Surrogate-model predictions

- pentamolybdenum trisilicide (100) (I4/mcm)/lithium hydroxide (001) (P4/nmm) stack: ML-estimated r2SCAN+rVV10 (remark: this method failed a lab check: work of separation) ideal work of separation 0.81 J m-2